{"formula": "BaPd₅Al₂", "sg": "Immm, no. 71", "xc": "ML-r2SCAN", "estimated energy gap [eV]": 0.0}